Machine-learning estimates, not calculations

| formula | case | functional | result |
|---|---|---|---|
| 4H-SiC | Bi substituting for Si next to a Mg_C substitution | estimated HSE06 | binding energy (positive if they attract) (Bi_Si(+1) + Mg_C(+1) → Bi_Si–Mg_C(+2)) 0.73 eV |
| silicon | interstitial Mn paired with interstitial Be at nearest-neighbour distance | estimated HSE06 | complex binding energy, Be_i(0) + Mn_i(+1) → Be_i–Mn_i(+1) 1.17 eV |